Approximate values from a learned model for real and hypothetical materials (not simulated directly).

When Y8CuNi9Ir4 [Pmn21] is calculated with ML-r²SCAN, the estimated energy gap is 0.0 eV. When TbAlCaO<sub>6</sub> [P-31c] is calculated with ML-r²SCAN (remark: 4f levels left out), the estimated energy gap is 3.8 eV. When double perovskite HfMgLa<sub>2</sub>O<sub>6</sub> is calculated with ML-r²SCAN, the estimated energy gap is 5.0 eV. When SnCu<sub>7</sub> [Fm-3m] is calculated with ML-r²SCAN, the estimated energy gap is 0.0 eV. When Ni<sub>4</sub>Co [I4/mmm] is calculated with ML-r²SCAN, the estimated energy gap is 0.0 eV. When Zn<sub>2</sub>AuLa<sub>8</sub> [C2/m] is calculated with ML-r²SCAN, the estimated energy gap is 0.0 eV. We ran ML-r²SCAN on RuNi<sub>2</sub>Y [Cm] and found that its estimated energy gap is 0.0 eV. We ran ML-r²SCAN on Ir<sub>3</sub>CaC [Pm-3m] and found that its estimated energy gap is 0.0 eV. We ran ML-r²SCAN on V<sub>3</sub>LaO<sub>6</sub> [C222<sub>1</sub>] and found that its estimated energy gap is 0.5 eV. When Pb(CO3)2 [P21/c] is calculated with ML-r²SCAN, the estimated energy gap is 1.7 eV. When Mn<sub>15</sub>O<sub>16</sub> [P4/mmm] is calculated with ML-r2SCAN+U, the estimated energy gap is 0.9 eV. We ran ML-r²SCAN on OsLi<sub>2</sub>F<sub>6</sub> [P2<sub>1</sub>] and found that its estimated energy gap is 0.7 eV. When SnIn<sub>2</sub>Li [P-4m2] is calculated with ML-r2SCAN+rVV10, the estimated energy gap is 0.0 eV. When ordered PtSb<sub>0.5</sub>As<sub>1.5</sub> [P2<sub>1</sub>] is calculated with ML-r2SCAN+rVV10, the estimated energy gap is 0.1 eV. When B<sub>5</sub>MoCr<sub>4</sub> [P4/mmm] is calculated with ML-r²SCAN, the estimated energy gap is 0.0 eV. When LiVB [Fmmm] is calculated with ML-r²SCAN, the estimated energy gap is 0.0 eV. We ran ML-r2SCAN+rVV10 on MgHfBa<sub>2</sub>GeSeO<sub>5</sub> [Cmc2<sub>1</sub>] and found that its estimated energy gap is 2.3 eV. We ran ML-r2SCAN+rVV10 on Pb3SO [P2/m] and found that its estimated energy gap is 0.0 eV. When HfBaTe<sub>3</sub> [P6<sub>3</sub>] is calculated with ML-r²SCAN, the estimated energy gap is 0.1 eV. We ran ML-r²SCAN on Ca4In8Sn2AsAu4 [P1] and found that its estimated energy gap is 0.0 eV. When Bi<sub>2</sub>Ni<sub>2</sub>Cs [C2/m] is calculated with ML-r2SCAN+rVV10, the estimated energy gap is 0.0 eV. When Al<sub>3</sub>Zr<sub>2</sub>Hf<sub>2</sub>C<sub>6</sub> [P6<sub>3</sub>/mmc] is calculated with ML-r²SCAN, the estimated energy gap is 0.0 eV. When ScPuTmTe [Cmcm] is calculated with ML-r²SCAN (remark: 4f levels left out), the estimated energy gap is 0.0 eV. We ran ML-r²SCAN on Cd<sub>2</sub>Cu<sub>2</sub>O<sub>5</sub> [R-3m] and found that its estimated energy gap is 0.0 eV. When HfNiBeS<sub>4</sub> [P4<sub>1</sub>22] is calculated with ML-r2SCAN+rVV10, the estimated energy gap is 0.8 eV. We ran ML-r²SCAN on Cd4GeAg5 [Ibam] and found that its estimated energy gap is 0.0 eV. When C16H18O6 [P-1] is calculated with ML-r2SCAN+rVV10, the estimated energy gap is 3.0 eV. We ran ML-r²SCAN on Pd3CuZn2 [Cmmm] and found that its estimated energy gap is 0.0 eV. When Y2LaCu2Al7 [C2221] is calculated with ML-r²SCAN, the estimated energy gap is 0.0 eV. We ran ML-r2SCAN+rVV10 on Al<sub>5</sub>Au<sub>3</sub>Zr<sub>2</sub> [Cmc2<sub>1</sub>] and found that its estimated energy gap is 0.0 eV. When Mo<sub>2</sub>Ti<sub>4</sub>C<sub>3</sub>S<sub>3</sub> [C2/m] is calculated with ML-r²SCAN, the estimated energy gap is 0.0 eV. We ran ML-r2SCAN+rVV10 on KAl<sub>3</sub>Sb<sub>2</sub>Pt<sub>3</sub>F<sub>28</sub> [P4<sub>3</sub>] and found that its estimated energy gap is 2.2 eV.